# A fitted model's guesses (not first-principles results)

Q: What does ML-r2SCAN give for orthorhombic Ba2TmTcO6 [Pmmn, #59]?
A: The shear modulus μ is 76 GPa.

Q: What does ML-r²SCAN+rVV10, without spin-orbit coupling, over all directions give for triclinic C11H7Br2N5O6 [P-1, #2]?
A: The electron effective mass is 8.1 m_0.